Crystal	Space group	Case	Theory	Remark	Result
TiCu on GaN(000-1)	-	-	ML-r2SCAN	-	specific interfacial energy -0.43 J/m^2
Mg6NiTl2(10-10)	P-62m	-	ML-r2SCAN	-	WF 3.79 eV
YRhSn(10-10)	P-62m	-	ML-r2SCAN	-	surface energy γ 1.42 J/m^2
Zn9Ga4Sb4Se9	I-4	-	ML-r2SCAN	-	predicted band gap 1.12 eV
Cs3GaO3	C2/c	-	ML-r2SCAN	-	hole effective mass m_h* 13.8 m0
NbTaO3	C2/m	-	ML-HSE06, on the structure from r2SCANh	-	ion-clamped dielectric constant from the HSE06 hybrid functional 10.5
ZnAlSbTe	Pca21	(100) surface	ML-r2SCAN+rVV10	-	VBM depth below vacuum 5.23 eV
Ac4SnSe2As	P2/m	-	ML-r2SCAN	-	free-carrier plasma frequency 3.05 eV
S-doped hcp-Co at 500 K	-	-	ML-r2SCAN	-	ΔG_seg at grain boundaries -0.98 eV
BiVS4 (2L)	-	-	ML-r2SCAN+rVV10	this method failed a lab check	separation work 0.286 J/m^2
BiSb3Se6	Pmc21	(121) surface	ML-r2SCAN+rVV10	-	surface energy γ 0.33 J/m^2
PbHgNpBr6	P-31c	-	ML-HSE06	-	predicted band gap 1.70 eV
NaGd2H2S2	R-3m	(01-12) surface	ML-r2SCAN	-	WF 2.65 eV
Ba3Ga2As4	C2/c	point defect V_As[0], As-rich	ML-r2SCAN+rVV10	-	defect formation enthalpy ΔH_f 2.66 eV
Sr3InGaAs4	R3c	-	ML-HSE06	-	predicted band gap 1.01 eV
Sr5Si2N6(111)	C2/c	-	ML-r2SCAN	-	surface energy γ 0.91 J/m^2